Estimated by a model fitted to DFT

At the ML-predicted r²SCAN+rVV10 level, monoclinic As2Te3(001) covered by trigonal Sm2O2Se(01-11) shows a work of separation W_sep of 0.37 J/m².
At the ML-predicted r²SCAN+rVV10 level, Pnma TcP3(100) on R-3 MgPdF6(01-12) shows a work of separation W_sep of 1.22 J/m².
According to ML-predicted r²SCAN+rVV10, h-YInO3(10-10) covered by bcc W(100) (remark: this method failed a lab check: work of separation) has a work of separation W_sep of 2.97 J/m².
At the ML-predicted r²SCAN+rVV10 level, CaCu5-type YCo5(10-10) covered by fcc Pb(111) shows a work of separation W_sep of 2.6 J/m².
At the ML-predicted r²SCAN+rVV10 level, antifluorite Li2O(111) covered by hexagonal CdSe(0001)A shows a work of separation W_sep of 0.37 J/m².
At the ML-predicted r²SCAN+rVV10 level, V(110) on SiO2(110) (rutile type) (remark: this method failed a lab check: a work of adhesion's change between two substrates) shows a work of separation W_sep of 2.11 J/m².
According to ML-predicted r²SCAN+rVV10, tetragonal Ga2AsP(100) [zincblende (110)] covered by hexagonal NiSb(0001) (remark: this method failed a lab check: work of separation) has a work of separation W_sep of 2.02 J/m².
At the ML-predicted r²SCAN+rVV10 level, cubic CoSi(110) covered by cubic LuMg(100) shows a work of separation W_sep of 3.61 J/m².
According to ML-predicted r²SCAN+rVV10, Pm-3m ScRh3(100) on Pmmn Cu3Sn(001) has a work of separation W_sep of 3.65 J/m².
According to ML-predicted r²SCAN+rVV10, P-31m Ta2N(10-10) on Pm-3m FeRh(110) has a work of separation W_sep of 3.77 J/m².
At the ML-predicted r²SCAN+rVV10 level, Pb(001) on Si-terminated FeSi-structured CoSi(111) (remark: this method has passed no lab check, and failed one on pairs that react) shows a work of separation W_sep of 1.89 J/m².
At the ML-predicted r²SCAN+rVV10 level, fcc Al(100) covered by C15 MgCu2(100) shows a work of separation W_sep of 2.53 J/m².
According to ML-predicted r²SCAN+rVV10, rhombohedral HgIn(01-12) covered by tetragonal W5Si3(101) has a work of separation W_sep of 2.06 J/m².
At the ML-predicted r²SCAN+rVV10 level, W(110) on WSi-ended W5Si3(110) (W5Si3 structure) (remark: this method has passed no lab check, and failed one on pairs that react) shows a work of separation W_sep of 5.11 J/m².
At the ML-predicted r²SCAN+rVV10 level, cubic Ge(110) covered by cubic ZrN(100) (remark: this method failed a lab check: work of separation) shows a work of separation W_sep of 1.9 J/m².
At the ML-predicted r²SCAN+rVV10 level, P4/mmm CuAu(101) on C2/c BiO2(100) (remark: this method failed a lab check: work of separation) shows a work of separation W_sep of 0.68 J/m².